CsRbS (space group Pnma) by ML-r2SCAN+rVV10 -> hole mass 2.88 m_e
a-Si0.55Zr0.3Ca0.15O1.85 by ML-r²SCAN (remark: a learned potential made the glass) -> static dielectric constant 9.2
MgZn3CdSeS4 (space group R3m), Se vacancy (V_Se) by ML-DD-RSH-CAM (remark: further charges may be stable) -> transition level above valence band (0/-1) 2.97 eV
CaPtSi2 (space group Cmcm) by ML-PBEsol with spin–orbit coupling -> resistivity at 300 K 22.9 μΩ cm